Learned estimates of DFT results for possibly hypothetical materials.

Crystal & Functional & Remark & Result \\
\hline
amorphous Fe68Co14B11Mo7 & ML-DFT (r2SCAN) & a learned potential made the glass & material density 7.9 g/cm³ \\
RhTe₂/single-layer α-In₂Se₃ (tetrahedral In down) contact & ML-r2SCAN+rVV10 with HSE06 band edges & this method failed a lab check & electron injection barrier 1.0 eV \\